Estimates for ideal, clean interfaces

crystal	functional	remark	interface separation energy [J/m^2]
Ta2C(10-10)/Ba2ZnBi2(010)	surrogate r²SCAN+rVV10	this method failed a lab check: work of separation	1.53